Estimated by a model fitted to DFT

Calculations on the tantalum-magnesium pair (Ta_Ga–Mg_Ga) in hexagonal gallium nitride with ML-predicted HSE06 hybrid DFT yield a pairing energy (Mg_Ga′ + Ta_Ga•• → (Mg_Ga-Ta_Ga)•, isolated defects minus complex) of 1.04 eV.